Machine-learning estimates, not calculations

## P-3m1 SrZn2As2(10-11) on Fd-3m Ge(100)
estimated r²SCAN+rVV10 results
work of separation: 0.9 J/m²

## Pm-3m NdZn(110) on P63/mmc WSe2(0001)
estimated r²SCAN+rVV10 results
remark: this method failed a lab check: work of separation
work of separation: 0.91 J/m²

## Cu<sub>2</sub>S(101) (P4<sub>3</sub>2<sub>1</sub>2)/CaS(100) (Fm-3m) stack
estimated r²SCAN+rVV10 results
work of separation: 0.68 J/m²

## Os(0001) (P6<sub>3</sub>/mmc)/LaH<sub>2</sub>(111) (Fm-3m) stack
estimated r²SCAN+rVV10 results
work of separation: 2.91 J/m²

## HfGe<sub>2</sub>(021) (Cmcm)/Nb(110) (Im-3m) stack
estimated r²SCAN+rVV10 results
work of separation: 3.38 J/m²

## Pt(111) (Fm-3m)/MgO<sub>2</sub>H<sub>2</sub>(0001) (P-3m1) stack
estimated r²SCAN+rVV10 results
remark: this method failed a lab check: work of separation
work of separation: 0.53 J/m²

## P42/mnm IrO2(101) on R-3m Ti8C5(0001)
estimated r²SCAN+rVV10 results
work of separation: 6.6 J/m²

## I4/mmm Pa(110) on I-42d AgAlS2(101)
estimated r²SCAN+rVV10 results
remark: this method failed a lab check: work of separation
work of separation: 2.31 J/m²

## Pnma Co2Si(101) on Cmcm YGe(001)
estimated r²SCAN+rVV10 results
work of separation: 3.01 J/m²

## TmTl(110) (Pm-3m)/RuSb<sub>2</sub>(110) (Pnnm) stack
estimated r²SCAN+rVV10 results
remark: this method failed a lab check: work of separation
work of separation: 1.78 J/m²

## P63mc AlN(11-20) on I41/amd SrCu2O2(100)
estimated r²SCAN+rVV10 results
work of separation: 2.62 J/m²

## Cmcm ScSi(001) on F-43m BeSe(100)
estimated r²SCAN+rVV10 results
remark: this method failed a lab check: work of separation
work of separation: 1.39 J/m²

## Na(110) (Im-3m)/GeTe(100) (Fm-3m) stack
estimated r²SCAN+rVV10 results
remark: this method failed a lab check: work of separation
work of separation: 0.81 J/m²

## HoTl(110) (Pm-3m)/SnO(001) (P4/nmm) stack
estimated r²SCAN+rVV10 results
remark: this method failed a lab check: work of separation
work of separation: 0.91 J/m²

## Si-terminated W<sub>5</sub>Si<sub>3</sub>(110) covered by Ti(0001)
estimated r²SCAN+rVV10 results
remark: this method has passed no lab check, and failed one on pairs that react
work of separation: 4.67 J/m²

## Ba<sub>2</sub>ZnN<sub>2</sub>(101) (I4/mmm)/AlAs(111)B (F-43m) stack
estimated r²SCAN+rVV10 results
work of separation: 1.9 J/m²

## HoRh(110) (Pm-3m)/TaO<sub>2</sub>(100) (P4<sub>2</sub>/mnm) stack
estimated r²SCAN+rVV10 results
work of separation: 2.04 J/m²

## Nb<sub>3</sub>Ge(110) (Pm-3n)/Ru(0001) (P6<sub>3</sub>/mmc) stack
estimated r²SCAN+rVV10 results
work of separation: 4.92 J/m²

## Rh(110) (Fm-3m)/LaRh<sub>2</sub>(110) (Fd-3m) stack
estimated r²SCAN+rVV10 results
work of separation: 4.72 J/m²

## HfSe<sub>2</sub>(0001) (P-3m1)/AgScO<sub>2</sub>(0001) (R-3m) stack
estimated r²SCAN+rVV10 results
work of separation: 0.87 J/m²

## Mo(110) (Im-3m)/Tm<sub>2</sub>O<sub>2</sub>S(0001) (P-3m1) stack
estimated r²SCAN+rVV10 results
remark: this method failed a lab check: work of separation
work of separation: 2.21 J/m²

## VN(100) (Fm-3m)/Ti<sub>2</sub>AlN(0001) (P6<sub>3</sub>/mmc) stack
estimated r²SCAN+rVV10 results
work of separation: 4.23 J/m²

## MoO<sub>2</sub>(100) (P4<sub>2</sub>/mnm)/NbPd<sub>3</sub>(112) (I4/mmm) stack
estimated r²SCAN+rVV10 results
work of separation: 2.34 J/m²

## Mg<sub>2</sub>GeO<sub>4</sub>(110) (Fd-3m)/Rb<sub>2</sub>Te(110) (Fm-3m) stack
estimated r²SCAN+rVV10 results
work of separation: 1.2 J/m²